Machine-learning estimates for known or invented materials (not simulated directly)

bcc Mo(110)/hexagonal BaAgSb(0001) Schottky contact, coincidence cell 2 | ML-r2SCAN+rVV10 with HSE06 band edges (remark: this method failed a lab check) | barrier height ΦBn 0.79 eV